# Predictions of a model fitted to DFT for possibly hypothetical materials (not first-principles results)

Calculations on Au₅Sn in contact with N-terminated diamond(001) with ML-r2SCAN with HSE06 band edges (remark: this method failed a lab check) yield an electron injection barrier of 3.30 eV.
With ML-r2SCAN with HSE06 band edges, we obtain for VIr3 on InGaP2(001) (remark: this method failed a lab check) an electron injection barrier of 0.77 eV.
Calculations on RhGa in contact with β-Ga₂O₃(001) with ML-r2SCAN with HSE06 band edges (remark: this method failed a lab check) yield an electron injection barrier of 0.91 eV.
Calculations on HfC in contact with Si(111) with ML-r2SCAN with HSE06 band edges (remark: this method failed a lab check) yield an electron injection barrier of 0.35 eV.
With ML-r2SCAN with HSE06 band edges, we obtain for CrSi in contact with Si(111), with Ga segregated at the interface (remark: this method failed a lab check) an electron injection barrier of 0.57 eV.
With ML-r2SCAN with HSE06 band edges, we obtain for RuZn₃ in contact with InGaAs₂(110) (remark: this method failed a lab check) an electron injection barrier of -0.10 eV.
Calculations on Sc5Sn3 on β-Ga2O3(001) with ML-r2SCAN with HSE06 band edges (remark: this method failed a lab check) yield an electron injection barrier of -0.09 eV.
Calculations on LaSi2 on Ge(111) with ML-r2SCAN with HSE06 band edges (remark: this method failed a lab check) yield an electron injection barrier of 0.47 eV.
With ML-r2SCAN with HSE06 band edges, we obtain for Ag₃Sn in contact with Si(111) (remark: this method failed a lab check) an electron injection barrier of 0.68 eV.
With ML-r2SCAN with HSE06 band edges, we obtain for NbGa₃ in contact with Si(111), with Ge segregated at the interface (remark: this method failed a lab check) an electron injection barrier of 0.51 eV.
Calculations on TiH₂ in contact with 4H-SiC(0001) with ML-r2SCAN with HSE06 band edges (remark: this method failed a lab check) yield an electron injection barrier of 0.59 eV.
Calculations on MoNi₃ in contact with Si(110), with Ge segregated at the interface with ML-r2SCAN with HSE06 band edges (remark: this method failed a lab check) yield an electron injection barrier of 0.54 eV.